Estimates, from a fitted model

# ML-estimated total thermal conductivity [W/mK]; ML-estimated characteristic Debye temperature [K]
FeAg2GeSe4 | 0.55 190
SbAgO2 | 1.34 210
Si2Se3 | 3.64 180
AlSiN3 | 27.4 950
Zn0.8Be0.2Se | 5.0 290
CaSiS9H12 | 1.26 270
Cs0.78B0.22Ru4O8 | 3.32 380
Sr0.75Ba0.25Ni10P3 | 11.6 380
Na3ScGa6Sn8S22 | 0.93 230
SrV2Co3H2O10 | 2.10 440
CsAg3Te2 | 0.236 130
GeSb2Zn | 7.4 260
NbCu3Si1.46Se2.54 | 5.2 270
SnBiTe3 | 0.62 160
Sr3Tm4Te9 | 1.22 190
ordered InK0.5Li0.5S2 | 2.35 240
FCl | 1.77 170
KMg0.86Zn0.14Bi | 1.99 200
Ta2S6Pt | 14.9 240
Li2.25Ni0.75Au | 66 250
CeV4O12 | 2.28 350
Gd2Te5O13 | 1.27 290
MnGaAsSe4 | 1.37 200
Be5TaN5 [Cm] | 8.4 820